Calculated results with some random noise added

According to approximate HSE06, Nb at a site normally held by Hf and substitutional Y on the Hf site side by side in monoclinic HfO2 has a defect-pair binding energy for Nb_Hf(+1) + Y_Hf(0) → Nb_Hf–Y_Hf(+1) of 0.37 eV.